Machine-learning estimates, not calculations

{"formula": "I4/mmm ZrAl3(001) on I41md TaP(001)", "xc": "ML-r2SCAN+rVV10", "work of separation (WoS) [J m-2]": 4.07}
{"formula": "hexagonal CdSe(0001)B with a hexagonal Hf3Al3C5(0001) overlayer", "xc": "ML-r2SCAN+rVV10", "remark": "this method failed a lab check: work of separation", "work of separation (WoS) [J m-2]": 1.98}